A fitted model's guesses for materials that may not exist.

SrAgLaS3 (space group P21/m) / ML-r²SCAN+rVV10 / bulk modulus K 54 GPa